Estimates for ideal, clean interfaces

We ran estimated r²SCAN+rVV10 on tetragonal Zr3GeO8 (001)/tetragonal BaS3 (001) and found that its work of separation W_sep is 0.6 J m⁻².
We ran estimated r²SCAN+rVV10 on cubic ZrRu (100)/tetragonal TaAs (103) and found that its work of separation W_sep is 3.5 J m⁻².
We ran estimated r²SCAN+rVV10 on tetragonal LuVO4 (100)/TiO2 (110) [P42/mnm] and found that its work of separation W_sep is 1.5 J m⁻².
We ran estimated r²SCAN+rVV10 on cubic GaP (111)B/cubic ZnSe (111)A and found that its work of separation W_sep is 1.9 J m⁻².